orthorhombic RbLi6GaSi3H21 (space group Imm2) | ML-r2SCAN | incompressibility: 19.3 GPa
orthorhombic Mg7VO8 (space group Pmmm) | ML-r2SCAN+U+rVV10 | incompressibility: 172 GPa
orthorhombic CrInO3 (space group Cmcm) | ML-r2SCAN | incompressibility: 204 GPa
tetragonal Zr4InSi (space group P4/mcc) | ML-r2SCAN | incompressibility: 113 GPa
monoclinic Cu2Zn3Ga (space group C2/m) | ML-r2SCAN | incompressibility: 110 GPa
hexagonal BaRu2In9 (space group P6/mmm) | ML-r2SCAN | incompressibility: 64 GPa
monoclinic VIn5Fe2O12 (space group P2_1/c) | ML-r2SCAN+U | incompressibility: 179 GPa
Mg2TiMnP2N2 (space group I-4) | ML-r2SCAN | incompressibility: 100 GPa